Rough figures, taken from calculations and perturbed at random.

Within the approximate HSE06 approximation, the transition level above valence band (+1/0) for Mg on the In site adjacent to Sn on the In site in bixbyite indium oxide takes the value about 0.69 eV.
Method: approximate r2SCAN; property: transition level above valence band (0/-1); structure: N on the O site adjacent to an O vacancy defect in α-quartz germanium dioxide (No. 152) (remark: N_O–v_O(0) has rearranged away from the named sites; N_O–v_O(-1) has rearranged away from the named sites); value: 3.52 eV.
Result for the In0.5Al0.5P-on-In0.5Ga0.5P(001) heterointerface, approximate HSE06 level, conduction band offset (In0.5Al0.5P less In0.5Ga0.5P): 0.4 eV.
The short answer is that the approximate HSE06 top of the highest hop in which the guest moves for Se-vacancy-assisted migration of Se-site Cl in tungsten diselenide (No. 194, bulk 2H, singly positive) is about 3.15 eV.
Approximate PBE0 predicts the binding energy (positive if they attract) (Ca_Hf(-2) + Si_Hf(-1) → Ca_Hf–Si_Hf(-3)) for Ca on Hf's site next to Si on Hf's site in monoclinic HfO2 (P21/c) (remark: some electrons of Ca_Hf–Si_Hf(-3) may be the host's own) to be about 0.32 eV.
For a system consisting of Mg on the Hf site adjacent to N on the O site in polar orthorhombic hafnium oxide (No. 29) (remark: the host may rearrange around Mg_Hf–N_O(0)), the approximate HSE06 binding energy (positive if they attract) (Mg_Hf(-2) + N_O(+2) → Mg_Hf–N_O(0)) is 1.58 eV.
Within approximate r2SCAN (Ansatz, relaxing), the segregation energy per defect for the Cu Σ9(221) GB with interstitial C (sites 1 and 3) and substitutional O (large-volume site) and S (small-volume site) comes to about -0.60 eV.
Within approximate HSE06, the binding energy (positive if they attract) (between neutral defects) for As on Te's site next to P on Te's site in zinc-blende CdTe (F-43m) comes to 0.62 eV.
